Machine-learning estimates, not calculations

{"formula": "wurtzite AlN", "sg": "P63mc", "case": "Ti on Al's site next to interstitial O", "xc": "estimated HSE06", "pairing energy (neutral pair from neutral constituents, energy released on pairing) [eV]": 1.2}
{"formula": "4H-carborundum", "sg": "P63mc, no. 186", "case": "In_Si-F_C associate", "xc": "ML-estimated HSE06", "pairing energy (F_C^{×} + In_Si′ → (F_C–In_Si)′, energy released on pairing) [eV]": 1.49}
{"formula": "monoclinic HfO2", "sg": "P21/c", "case": "B on Hf's site next to Ta on Hf's site", "xc": "ML-estimated HSE06", "pairing energy (EF = Ev + Eg/2, energy released on pairing) [eV]": 0.55}
{"formula": "α-Al2O3", "sg": "R-3c", "case": "Mg on Al's site next to interstitial Li", "xc": "ML-estimated HSE06", "pairing energy (neutral pair from neutral constituents, energy released on pairing) [eV]": 7.96}